| Crystal | Symmetry | Functional | Intraband plasma frequency [eV] |
|---|---|---|---|
| BaNiRhZn | R3m | ML-r2SCAN | 3.45 |